ML estimates for materials that may not exist.

[ML-r²SCAN] LaCu2NiPd5Pt2 in P-1: ħω_p (max) = 3.45 eV